At the ML-r2SCAN+rVV10 and r2SCAN level, Mg3Be2ZnHgS7 [I-42m, tetragonal] shows a largest longitudinal e of 0.30 C/m².

According to ML-r2SCAN+rVV10 and r2SCAN, CaRaMgSbAs [Cc, monoclinic] has a largest longitudinal e of 0.44 C/m².

At the ML-r2SCAN level, Be2Si2As3N [C2, monoclinic] shows a largest longitudinal e of 0.34 C/m².

According to ML-r2SCAN+rVV10 and r2SCAN, SrAg2SiSe3S [P1, triclinic] has a largest longitudinal e of 0.36 C/m².

According to ML-r2SCAN, bismuth vanadium oxide (BiV7O19) [P-6c2, hexagonal] has a largest longitudinal e of 0.36 C/m².

At the ML-r2SCAN level, sodium platinum selenide (Na2PtSe2) [Cmc21, orthorhombic] shows a largest longitudinal e of 0.09 C/m².

According to ML-r2SCAN, calcium thorium vanadium oxide (CaThV2O8) [Cm, monoclinic] has a largest longitudinal e of 0.15 C/m².

At the ML-r2SCAN level, NdLuTlBPdF12 [Cm, monoclinic] shows a largest longitudinal e of 0.48 C/m².

According to ML-r2SCAN+U+rVV10 and HSE06, titanium manganese niobium selenide (Ti3Mn12NbSe16) [P-6, hexagonal] has a largest longitudinal e of 0.23 C/m².

According to ML-r2SCAN, potassium thorium fluoride (K5ThF9) [Cmc21, orthorhombic] has a largest longitudinal e of 0.24 C/m².

According to ML-r2SCAN, lanthanum thulium oxide (LaTm15O24) [C2, monoclinic] has a largest longitudinal e of 0.08 C/m².

According to ML-r2SCAN+U and HSE06, magnesium manganese iron oxide (MgMn3FeO8) [Cm, monoclinic] has a largest longitudinal e of 0.33 C/m².

At the ML-r2SCAN level, ordered Cd0.2Zn0.8S [P3m1, trigonal] shows a largest longitudinal e of 0.28 C/m².

According to ML-r2SCAN, silver zinc phosphate [I-4, tetragonal] has a largest longitudinal e of 0.30 C/m².

According to ML-r2SCAN, magnesium hafnium lead oxide (Mg2HfPbO6) [R3, rhombohedral] has a largest longitudinal e of 0.69 C/m².

At the ML-r2SCAN level, Cd2OTe [Cmc21, orthorhombic] shows a largest longitudinal e of 1.10 C/m².